Estimates, from a fitted model

Q: What is the ML-estimated coefficient of thermal expansion of Ba2CdN2?
A: 15.7 10⁻⁶ K⁻¹.